ML estimates for real and hypothetical materials (not first-principles results):

[ML-r2SCAN and r2SCAN+rVV10] rhombohedral TlErS₂ [R3̄m]: lattice contribution to the permittivity ε_latt = 15.6
[ML-DFT-r2SCAN] monoclinic Ba₃Gd₂(PO₄)₄ [P2₁/c]: lattice contribution to the permittivity ε_latt = 7.5
[ML-r2SCAN and HSE06] CaTiRuO6 [P-1]: lattice contribution to the permittivity ε_latt = 19.7
[ML-r2SCAN+U and HSE06] Sr2MgTeO6 [C2/m]: lattice contribution to the permittivity ε_latt = 10.6
[ML-DFT-r2SCAN] monoclinic calcium pyroantimonate [C2/m]: lattice contribution to the permittivity ε_latt = 5.8
[ML-DFT-r2SCAN] TiNF [P-3m1]: lattice contribution to the permittivity ε_latt = 37.7
[ML-r2SCAN+U and HSE06] orthorhombic Pt₃₁GeS₃₂ [Imm2]: lattice contribution to the permittivity ε_latt = 1.47
[ML-DFT-r2SCAN] rhombohedral CaGe(ScO₃)₂ [R3̄]: lattice contribution to the permittivity ε_latt = 9.5